Neither calculated nor measured, every value below is a machine-learned model's estimate of what the named method would find. Some random noise has been added.

For a complex of La substituting for Ge and a single Ta interstitial at nearest-neighbour separation in SiGe, ordered as zinc blende (the real alloy is random), ML-estimated HSE06 gives the binding energy (neutral pair relative to its separate neutral parts, positive if bound) as 1.9 eV.
The ML-estimated HSE06 data give the interstitial binding energy (relative to the existing neutral cluster and a distant neutral interstitial, positive if bound) for interstitial Mn added to a vacancy whose nearest neighbours include one Sn in silicon as 2.4 eV.
Note that the ML-estimated HSE06 pair dissociation energy (energy needed to split the neutral pair into isolated neutral defects) for the nearest-neighbour configuration of the Br-on-Si substitution and interstitial Co in SiGe (F-43m) is 0.95 eV.
Going by ML-estimated HSE06, the defect-defect binding energy for the nearest-neighbour pair of a single Pd atom replacing Ge and Cl at an interstitial site in germanium (remark: all defects neutral) should be 1.12 eV.
What does ML-estimated HSE06 give for the total complex binding energy (summed formation energies of the neutral constituents minus that of the neutral cluster) of a vacant site bordered by one N and three Te in substitutional positions in silicon? 11.1 eV.
Turning to Bi substituting for Ge directly beside a single Cl atom replacing Ge in Ge, the ML-estimated HSE06 pair dissociation energy (energy needed to split the neutral pair into isolated neutral defects) amounts to 1.52 eV.
Note that the ML-estimated HSE06 incremental interstitial binding energy for the complex formed when an extra Zr atom between lattice sites joins a single SV defect in germanium (remark: all defects neutral) is about 3.2 eV.
Estimated binding energy (energy released when two neutral defects form a neutral pair) for a pair of adjacent defects in SiGe, ordered as zinc blende (the real alloy is random) comprising Mn substituting for Ge and the Cr-on-Si substitution (ML-estimated HSE06): 2.0 eV.
In the case of La at a site normally held by Si as a nearest neighbour of one Ga atom in place of a host Si atom in SiGe, ordered as zinc blende (the real alloy is random), the pair binding energy (neutral charge states, negative if unbound) from ML-estimated HSE06 is about 0.7 eV.
Applied to the complex formed when an interstitial Pd atom joins a vacancy with one Sn on neighbouring lattice sites in Ge (remark: all defects neutral), ML-estimated HSE06 gives the interstitial trapping energy as about 2.74 eV.
ML-estimated HSE06 predicts the defect-defect binding energy for substitutional Y with the Na interstitial as its nearest neighbour in Si (Fd-3m) (remark: all defects neutral) to be 1.79 eV.
